Please note that all values here are machine-learned estimates of the indicated method's results, not actual calculations or measurements. Some random noise has been added.

Our ML-predicted r²SCAN estimate of the relaxed separation work for Rh(001) on delafossite-structured PtCoO2(01-12) with H impurities at 5.8e14 cm⁻² trapped beneath the film (remark: not checked against measurements) is 2.05 J/m^2.
At the ML-predicted r²SCAN+rVV10 level, the work of separation for an overlayer of W(110) on Co2Si-structured Ni2Si(210) with Cl impurities at 5.6e14 cm⁻² at the buried interface (remark: this method has passed no lab check, and failed one on pairs that react) is 0.41 J/m^2.
Within ML-predicted r²SCAN+rVV10, the relaxed separation work for Sn(100) on Fe2P-structured Pd2Si(11-21) with 12.2 atoms of C per square nanometre trapped beneath the film (remark: this method has passed no lab check, and failed one on pairs that react) comes to 1.3 J/m^2.
Within ML-predicted r²SCAN, the interfacial work of separation for tugarinovite-structured MoO2(-101) coated with CuAu(101), with 8.3e14 Al atoms per square centimetre at the boundary (remark: not checked against measurements) comes to 1.8 J/m^2.
Entry for an overlayer of Cu(111) on B-terminated aluminium diboride-structured ZrB2(0001) with an amount of H equivalent to 0.08 ML at the buried interface (remark: this method has passed no lab check, and failed one on pairs that react): ML-predicted r²SCAN+rVV10 work of separation = 3.6 J/m^2.
At the ML-predicted r²SCAN level, the relaxed work of separation (impurity left on the energetically preferred surface) for Ga(010) on ζ-Fe2N-structured W2C(111) with 2.0 B atoms per square nanometre trapped beneath the film (remark: not checked against measurements) is 2.28 J/m^2.
For Fe(110) on rock salt-structured TiN(001) with 3.7 atoms of F per square nanometre between them (remark: not checked against measurements), the ML-predicted r²SCAN separation energy per unit area (after relaxation, impurity kept on the side that minimizes the energy) is 0.6 J/m^2.
If ML-predicted r²SCAN is used for NiAl(110) on Y-terminated aluminium diboride-structured YB2(11-21) with 0.29 ML of S trapped beneath the film (remark: not checked against measurements), the resulting separation energy per unit area (after relaxation, impurity kept on the side that minimizes the energy) is 0.6 J/m^2.
Going by ML-predicted r²SCAN, the work of separation (relaxed, with the impurity staying on whichever surface gives the lower energy) for a film of W(110) on V-terminated A15-structured V3Si(001) with 8.0e14 Ti atoms per square centimetre at the interface (remark: not checked against measurements) should be 4.9 J/m^2.
